Surrogate-model predictions for possibly hypothetical materials

We ran ML-r2SCAN+rVV10 with HSE06 band edges on Cd (0001) bonded to thortveitite-structured Y2Si2O7 (110) and found that its ΦBn is 2.41 eV.

We ran ML-r2SCAN+rVV10 with HSE06 band edges on CuAu (101) bonded to Zr-terminated orthorhombic perovskite-structured SrZrO3 (101) and found that its ΦBn is 2.29 eV.

When In (101) bonded to olivine-structured Mg2SiO4 (100) is calculated with ML-r2SCAN+rVV10 with HSE06 band edges, the ΦBn is 2.96 eV.

When AgMg(110) on AlPO4(10−12) (berlinite structure) is calculated with ML-r2SCAN+rVV10 with HSE06 band edges, the ΦBn is 2.16 eV.

We ran ML-r2SCAN+rVV10 with HSE06 band edges on Zr (0001) bonded to ZrO2 (101) (tetragonal zirconia type) and found that its ΦBn is 1.12 eV.

When Ce (001) bonded to wolframite-structured MgWO4 (−111) is calculated with ML-r2SCAN+rVV10 with HSE06 band edges, the ΦBn is 0.54 eV.

We ran ML-r2SCAN+rVV10 with HSE06 band edges on Ni (111) bonded to scheelite-structured BaWO4 (001) and found that its ΦBn is 2.07 eV.

When Ir(001) on MgSiN2(010) (β-NaFeO2 structure) is calculated with ML-r2SCAN+rVV10 with HSE06 band edges, the ΦBn is 3.26 eV.

We ran ML-r2SCAN+rVV10 with HSE06 band edges on In (101) bonded to trigonal boria-structured B2O3 (01−11) and found that its ΦBn is 2.67 eV.

When Pd (001) bonded to rutile-structured ZnF2 (110) is calculated with ML-r2SCAN+rVV10 with HSE06 band edges, the ΦBn is 1.85 eV.

When Bi(0001) on CaTiO3(100) (orthorhombic perovskite structure) is calculated with ML-r2SCAN+rVV10 with HSE06 band edges, the ΦBn is 0.49 eV.

When CuZn (110) bonded to rutile-structured ZnF2 (100) is calculated with ML-r2SCAN+rVV10 with HSE06 band edges, the ΦBn is 1.31 eV.

When Cu3Au (111) bonded to β-YF3-structured YF3 (010) is calculated with ML-r2SCAN+rVV10 with HSE06 band edges, the ΦBn is 4.10 eV.

When La (001) bonded to ZrO2 (110) (polar orthorhombic hafnia type) is calculated with ML-r2SCAN+rVV10 with HSE06 band edges, the ΦBn is 1.00 eV.

We ran ML-r2SCAN+rVV10 with HSE06 band edges on Sn (100) bonded to GeO2 (101) (rutile type) and found that its ΦBn is 0.61 eV.

When Pt3Sn (111) bonded to Sr-terminated orthorhombic perovskite-structured SrZrO3 (101) is calculated with ML-r2SCAN+rVV10 with HSE06 band edges, the ΦBn is 2.29 eV.

When Ti (0001) bonded to rock salt-structured LiCl (110) is calculated with ML-r2SCAN+rVV10 with HSE06 band edges, the ΦBn is 2.38 eV.

We ran ML-r2SCAN+rVV10 with HSE06 band edges on Hf(0001) on CaZrO3(001) (orthorhombic perovskite structure) and found that its ΦBn is 0.86 eV.

When Al (111) bonded to trigonal boria-structured B2O3 (01−11) is calculated with ML-r2SCAN+rVV10 with HSE06 band edges, the ΦBn is 2.75 eV.

We ran ML-r2SCAN+rVV10 with HSE06 band edges on Ni (001) bonded to K-terminated cubic perovskite-structured KMgF3 (001) and found that its ΦBn is 5.58 eV.

We ran ML-r2SCAN+rVV10 with HSE06 band edges on Pb (001) bonded to fluorite-structured SrF2 (110) and found that its ΦBn is 4.14 eV.

When Bi (0001) bonded to wurtzite-structured ZnO (10−10) is calculated with ML-r2SCAN+rVV10 with HSE06 band edges, the ΦBn is 0.30 eV.

When Au (001) bonded to wurtzite-structured AlN (10−10) is calculated with ML-r2SCAN+rVV10 with HSE06 band edges, the ΦBn is 3.43 eV.

When Sc (0001) bonded to SiO2 (101) (α-cristobalite type) is calculated with ML-r2SCAN+rVV10 with HSE06 band edges, the ΦBn is 2.48 eV.

We ran ML-r2SCAN+rVV10 with HSE06 band edges on Re(0001) on Li2O(110) (antifluorite structure) and found that its ΦBn is 3.39 eV.

We ran ML-r2SCAN+rVV10 with HSE06 band edges on Tl (0001) bonded to B-type pentoxide-structured Nb2O5 (111) and found that its ΦBn is 0.50 eV.

We ran ML-r2SCAN+rVV10 with HSE06 band edges on Al3Sc (111) bonded to ZrO2 (−111) (baddeleyite type) and found that its ΦBn is 1.15 eV.

When W (110) bonded to rock salt-structured NaCl (110) is calculated with ML-r2SCAN+rVV10 with HSE06 band edges, the ΦBn is 2.11 eV.

When CuAu (101) bonded to wolframite-structured MgWO4 (010) is calculated with ML-r2SCAN+rVV10 with HSE06 band edges, the ΦBn is 1.23 eV.

When TiAl (101) bonded to zircon-structured YPO4 (100) is calculated with ML-r2SCAN+rVV10 with HSE06 band edges, the ΦBn is 3.06 eV.

We ran ML-r2SCAN+rVV10 with HSE06 band edges on Sn (100) bonded to X1 oxyorthosilicate-structured La2SiO5 (100) and found that its ΦBn is 2.58 eV.

When Ni (111) bonded to litharge-structured SnO (001) is calculated with ML-r2SCAN+rVV10 with HSE06 band edges, the ΦBn is -0.21 eV.